ML-HSE06 predicts that melt-quenched amorphous silicon aluminum lanthanum oxynitride (Si₀.₆₆Al₀.₂₃La₀.₁₁O₁.₂₈₆N₀.₃₆₃) (remark: a learned potential made the glass) has an estimated band gap including tail states of 4.6 eV.
ML-r²SCAN+D3 predicts that melt-quenched amorphous Te₀.₃₆Ge₀.₃₄S₀.₃ (remark: a learned potential made the glass) has an estimated Eg excluding tail states of 1.2 eV.
ML-HSE06 gives amorphous Ge22Ga18Si8Se52 (remark: a learned potential made the glass) an estimated Eg excluding tail states of 2.1 eV.
ML-r²SCAN predicts that melt-quenched amorphous Sr₀.₄₂Si₀.₃₄Ta₀.₁₃Sc₀.₁₁O₁.₅₉ (remark: a learned potential made the glass) has an estimated band gap including tail states of 4.2 eV.
ML-HSE06 predicts that melt-quenched amorphous silicon scandium oxynitride (Si₀.₆₉Sc₀.₃₁O₁.₃₄₂N₀.₃₃₅) (remark: a learned potential made the glass) has an estimated band gap including tail states of 4.5 eV.
ML-r²SCAN+D3 gives amorphous Sb16Se68S16 (remark: a learned potential made the glass) an estimated Eg excluding tail states of 1.3 eV.
ML-HSE06 predicts that amorphous Al69Sr31 oxide (remark: a learned potential made the glass) has an estimated band gap including tail states of 4.9 eV.
ML-r²SCAN predicts that amorphous Y70Si15Al15 oxide (remark: a learned potential made the glass) has an estimated band gap including tail states of 4.3 eV.
ML-HSE06 gives amorphous Mg56Si37Ti7 oxynitride with 25% N (remark: a learned potential made the glass) an estimated band gap including tail states of 3.8 eV.
ML-HSE06 predicts that melt-quenched amorphous S₀.₇₃Se₀.₂₇ (remark: a learned potential made the glass) has an estimated Eg excluding tail states of 3.0 eV.
ML-r²SCAN+D3 predicts that amorphous Sb22Ga11Ge9Se58 (remark: a learned potential made the glass) has an estimated Eg excluding tail states of 1.6 eV.
ML-r²SCAN gives amorphous Sc64Al29Co7 oxynitride with 26% N (remark: a learned potential made the glass) an estimated band gap including tail states of 2.8 eV.